Rough figures, taken from calculations and perturbed at random.

The approximate HSE result for the segregation energy E_seg from the GaN interior of the Cd-for-Ga or Cd-for-In substitution at the heterointerface of In₀.₂₅Ga₀.₇₅N on (0001)-oriented GaN (sheet concentration of 2.85×10¹⁴ atoms/cm²) (remark: a nearly equal site gives another shift) is about -0.16 eV.
In the approximate r²SCAN description of interstitial chlorine at the interface of Si₀.₇₅Ge₀.₂₅ grown on (110)-oriented silicon (sheet concentration of 1.19×10¹⁴ atoms/cm²) (remark: the alloy is an ordered stand-in), the interface segregation energy E_seg with respect to bulk Si is about -0.1 eV.
What does approximate HSE give for the interface segregation energy E_seg with respect to bulk Si of In incorporated on Ge or Si sites at the boundary between the Ge layer and the underlying Si(001) (sheet concentration of 1.69×10¹⁴ atoms/cm²)? -0.54 eV.
The segregation energy E_seg from the In₀.₅Al₀.₅As interior obtained with approximate r²SCAN for Zn_Al, Zn_Ga or Zn_In at the In₀.₅Al₀.₅As/In₀.₅Ga₀.₅As(001) interface (sheet concentration of 0.72×10¹⁴ atoms/cm²) is -0.07 eV.
Within approximate r²SCAN, the segregation energy E_seg from the In₀.₂₅Ga₀.₇₅N interior for arsenic substituted for nitrogen at the interface of In₀.₂₅Ga₀.₇₅N grown on GaN(0001) (sheet concentration of 0.71×10¹⁴ atoms/cm²) comes to -0.04 eV.
For the segregation energy E_seg from the GaN interior of phosphorus substituted for nitrogen at the interface of AlN grown on GaN(0001) (sheet concentration of 2.85×10¹⁴ atoms/cm²), approximate r²SCAN yields about 0.1 eV.
In approximate r²SCAN, the segregation energy E_seg from the In₀.₅Al₀.₅As interior associated with carbon substituted for arsenic at the interface of In₀.₅Al₀.₅As grown on In₀.₅Ga₀.₅As(001) (sheet concentration of 0.72×10¹⁴ atoms/cm²) is about -0.1 eV.
Q: What is the approximate HSE segregation energy E_seg from the GaAs interior for Sc in place of Al or Ga at the interface of Al0.5Ga0.5As on GaAs(001) (1.56×10¹⁴ per cm²)? A: about -0.1 eV.
